# Predictions of a model fitted to DFT (not calculations)

* (Al₂O₃)₀.₂₃₅(ZrO₂)₀.₃₉₅(BaO)₀.₃₇ glass: ML-r2SCAN+rVV10 (remark: a learned potential made the glass) per-atom formation energy -3.39 eV per atom
* crystalline Os₃Ag/HfSiO₄ interface: ML-r²SCAN (remark: a learned potential made the glass) unrelaxed W_sep 0.85 J/m^2